Estimates from a network trained on simulations for real and hypothetical materials (not simulated directly)

[ML-r2SCAN] monoclinic Bi7O72ScV24 (C2): estimated band gap = 2.74 eV
[ML-r2SCAN] amorphous SiO2–crystalline Al3Ti interface (remark: a learned potential made the glass): unrelaxed work of separation = 1.03 J/m²